monolayer ZrS3 on Zn(0001) by ML-r²SCAN+rVV10 with HSE06 band edges (remark: this method failed a lab check) → Schottky barrier Φn 0.1 eV
Ru₂SnGa (space group #225) by ML-HSE06 hybrid DFT → estimated VBM–CBM gap 0.0 eV
a-SiO₂/a-HfO₂ interface with B–Nb oxide interlayer (cation ratio 50:50) by ML-r2SCAN meta-GGA (remark: a learned potential made the glass; this method failed a lab check; the HfO2 is largely crystalline) → Vth change -0.19 V
Y3Pd on amorphous HfO2 by ML-r2SCAN meta-GGA (remark: a learned potential made the glass) → unrelaxed Wad 3.7 J/m²
single-layer ZrNCl contacted by graphite by ML-r²SCAN+rVV10 with HSE06 band edges (remark: this method failed a lab check) → Schottky barrier Φn 0.2 eV
cubic Lu₂O₃(100)/fcc Cu(111) stack by ML-r²SCAN+rVV10 (remark: this method failed a lab check) → W_sep 1.4 J/m²
amorphous Ti71Si15K14 oxide by ML-r²SCAN+rVV10 (remark: a learned potential made the glass) → elastic modulus (E) 85 GPa
Ba₂ZnO₂F₂ (001) surface (space group #139), from the bulk band edges by ML-r2SCAN meta-GGA → VBM depth below vacuum 2.4 eV
BAsS4 (space group I222), Fe on B's site, in the growth that favours it most by ML-r²SCAN+rVV10 with HSE06 band edges (remark: further charges may be stable) → energy of defect formation with the Fermi level at the gap centre 0.8 eV
Am₄Ta₃VP₂N₆ (space group #10) by ML-r2SCAN meta-GGA → shear modulus μ 99 GPa
single-layer BiOBr contacted by Ni(100) by ML-r²SCAN+rVV10 → work per unit area to rigidly separate the interface 0.7 J/m²
amorphous Ge25As10Nb65 by ML-r²SCAN with HSE06's shift (remark: a learned potential made the glass; this method failed a lab check) → estimated Tauc gap 2.8 eV
trigonal SrMg₂Bi₂(0001)/β-PbF₂(111) interface by ML-r²SCAN+rVV10 with HSE06 band edges → valence-band edge of the film above that of the substrate 4.6 eV
Mg₂HfO₄ (space group #74), fluorine replacing oxygen by ML-HSE06 hybrid DFT (remark: further charges may be stable) → (0/+1) level relative to the valence band maximum 5.3 eV
Cs2CeBi2Se6 (space group C2/m) by ML-r²SCAN+rVV10 → mh* 1.4 m_e
cubic YZn(111) deposited on SiO₂(101) [I4̄2d] by ML-r²SCAN+rVV10 with HSE06 band edges (remark: this method failed a lab check) → Schottky barrier Φn 2.2 eV
CuAu(101) on Sc-ended ScB2(11−21) (aluminium diboride structure) by ML-r²SCAN+rVV10 (remark: this method failed a lab check) → W_sep 2.5 J/m²
Cu₂NbGa (331) surface (space group #225) by ML-r2SCAN meta-GGA → work function Φ 4.6 eV
AgLaPt₂Ge₂ (space group #164) by ML-r2SCAN meta-GGA → estimated VBM–CBM gap 0.0 eV
Hf₃ZrMn₂Co₂O₁₂ (space group #19) by ML-r²SCAN+U (remark: without LO-TO splitting) → highest optical phonon frequency at Γ 736 cm-1
BaSnTe₂ (0001) surface (space group #166), from the bulk band edges by ML-r2SCAN meta-GGA → VBM depth below vacuum 4.4 eV
GaAs/Si on In0.375Ga0.625P(001) by ML-HSE06 with spin–orbit coupling (remark: this method failed a lab check) → conduction-band edge of the second layer above that of the first layer -0.6 eV
K₆Ge₂O₇ (space group #14) by ML-r²SCANh (remark: without LO-TO splitting) → highest optical phonon frequency at Γ 800 cm-1
Y₆Cu₂GeSb₄Au₉ (space group #65) by ML-r2SCAN meta-GGA → estimated VBM–CBM gap 0.0 eV